compound, space group, theory, remark, result
A15 V₃Co, -, ML-DFT-PBEsol, -, estimated energy gap 0.00 eV
titanium in cobalt at 450 K, -, ML-DFT-r2SCAN, -, segregation free energy at grain boundaries (ΔF_seg) -0.38 eV
orthorhombic NaSn₂As₃(010), Cmc2₁, ML-DFT-r2SCAN, -, E_ad of H using r²SCAN -0.07 eV
V(110)/Pt-terminated delafossite-type PtCoO₂(0001), -, ML-r2SCAN+rVV10, this method failed a lab check, ideal work of separation 6.59 J/m2